## amorphous Si51K31B12Ba6 oxide
ML-r2SCAN+rVV10 results
remark: a learned potential made the glass
Young's modulus E: 35.0 GPa

## amorphous 47.4ZnO-33SnO2-16.5GeO2-3.1Ga2O3 (mol%)
ML-r2SCAN+rVV10 results
remark: a learned potential made the glass
Young's modulus E: 104 GPa